Estimated by a model fitted to DFT

At the ML-DFT (r2SCAN) level, Fe_i migration in rutile tin(IV) oxide (4+ charge state) shows a migration barrier of 1.17 eV.

According to ML-estimated hybrid DFT (HSE06), diffusion of the Te_O-V_O complex in rutile germanium(IV) oxide (neutral charge state) has a migration barrier of 4.09 eV.

According to surrogate DFT (r2SCAN), diffusion of the Te_C-V_C complex in rock salt titanium(IV) carbide has a migration barrier of 5.49 eV.

According to ML-estimated DFT (r2SCAN), interstitial vanadium diffusion in zinc blende indium monophosphide (5+ charge state) has a migration barrier of 2.33 eV.

At the ML-estimated hybrid DFT (HSE06) level, Ti_i migration in zinc blende ZnS (2+ charge state) shows a migration barrier of 1.26 eV.

According to ML-estimated hybrid DFT (HSE06), I migration by the interstitial mechanism in HfZrO4 (Pc) (ordered ferroelectric, charge +1) has a migration barrier of 1.1 eV.

According to surrogate DFT (r2SCAN), Sn_i migration in zinc blende cadmium(II) telluride (neutral charge state) has a migration barrier of 0.64 eV.

At the ML-DFT (r2SCAN) level, Pd_i migration in bixbyite scandium sesquioxide (2+ charge state) shows a migration barrier of 1.85 eV.

According to ML-estimated DFT (r2SCAN), Br_i migration in zinc blende ZnSe (1- charge state) has a migration barrier of 0.87 eV.

According to estimated DFT (r2SCAN), diffusion of the Sr_Si-V_Si complex in 4H-carborundum (2+ charge state) has a migration barrier of 4.86 eV.

According to surrogate DFT (r2SCAN), diffusion of the As_O-V_O complex in monoclinic zirconium(IV) oxide (1+ charge state) has a migration barrier of 2.66 eV.

According to ML-predicted DFT (r2SCAN), diffusion of the P_In-V_In complex in bixbyite diindium trioxide (1- charge state) has a migration barrier of 2.62 eV.

According to estimated hybrid DFT (HSE06), Sn_i migration in cuprite red copper oxide (neutral charge state) has a migration barrier of 0.54 eV.

According to surrogate DFT (r2SCAN), diffusion of the N_Pt-V_Pt complex in fcc platinum has a migration barrier of 0.89 eV.

According to ML-predicted DFT (r2SCAN), Ru_i migration in hexagonal boron nitride (2+ charge state) has a migration barrier of 0.77 eV.

According to surrogate DFT (r2SCAN), diffusion of the Ga_Si-V_Si complex in orthorhombic nickel monosilicide has a migration barrier of 1.67 eV.